formula; space group; system; method; ionization energy [eV]
Ce2 Pb1 S8 Si2; Cc, no. 9; (010) facet, from the bulk band edges; ML-r2SCAN+rVV10; 5.17
Be1 K1 Sb1; P6₃/mmc, no. 194; (112̄4) facet, from the bulk band edges; ML-r2SCAN+rVV10; 3.72
Cd4 Mg1 Se5; P3m1, no. 156; (101̄0) facet, from the bulk band edges; ML-HSE06; 6.33
Ba8 O24 Pd1 Pt3 Si1 Sn3; P2₁/c, no. 14; (001) facet, from the bulk band edges; ML-r²SCAN; 4.95
Al2 La4 O9; P2₁/c, no. 14; (011) facet, from the bulk band edges; ML-HSE06; 6.30
Pb3 S2 Se1; I4/mmm, no. 139; (101) facet, from the bulk band edges; ML-HSE06; 4.29
CrH2F2; C2/m; (401) surface, from the bulk band edges; ML-HSE06; 5.88
Al2Ti2O7; P21/c; (110) surface, from the bulk band edges; ML-r²SCAN; 7.87
Bi6 O12 Te1; R3̄, no. 148; (0001) facet, from the bulk band edges; ML-HSE06; 6.46
yttrium oxysulfate (Y₂O₂(SO₄)); C2/c, no. 15; (100) facet, from the bulk band edges; ML-HSE06; 7.13
Cs1 N9 Sr1; C2/c, no. 15; (201̄) facet, from the bulk band edges; ML-HSE06; 6.57
Cu8 Ga7 O16 Y1; C2/m, no. 12; (101̄) facet, from the bulk band edges; ML-r²SCAN; 4.74